Output of a DFT surrogate for materials that may not exist (not simulated directly)

* Hf2O3S (space group P21/c), N on O's site: ML-r2SCAN with HSE06 band edges (remark: further charges may be stable) transition level above valence band (0/-1) 0.5 eV
* CaSiN2 (space group Pna21), In on Si's site: ML-HSE (remark: further charges may be stable) transition level above valence band (0/-1) 0.7 eV
* Sn3GeO5 (space group P2_1, monoclinic), N on the O site: ML-HSE (remark: further charges may be stable) transition level above valence band (0/-1) 0.2 eV
* tungsten sulfoselenide (space group P-3m1, trigonal), W vacancy defect: ML-HSE (remark: further charges may be stable) transition level above valence band (0/-1) 0.5 eV
* CdZn7Se8 (space group F-43m), Cu on Zn's site: ML-HSE (remark: further charges may be stable) transition level above valence band (0/-1) 0.8 eV
* Ca3SiO (space group Imma, orthorhombic), N on the O site: ML-HSE (remark: further charges may be stable) transition level above valence band (0/-1) 0.0 eV
* KSbF6 (space group R-3), K vacancy: ML-r2SCAN with HSE06 band edges (remark: further charges may be stable) transition level above valence band (0/-1) 2.5 eV
* YCuSe2 (space group C2/m, monoclinic), Zr on the Y site: ML-HSE (remark: further charges may be stable) transition level above valence band (0/-1) 1.9 eV